Learned estimates of DFT results for real and hypothetical materials (not first-principles results):

ML-r2SCAN with HSE06 band edges run on Cu2InBS4 (I-4), S on B's site (remark: further charges may be stable) finished: E(0/-1) - E_VBM = 0.96 eV
ML-r2SCAN+rVV10 with HSE06 band edges run on Sr2ZnSb2 (Ibam), missing Zn atom (VZn) (remark: further charges may be stable) finished: E(0/-1) - E_VBM = 0.00 eV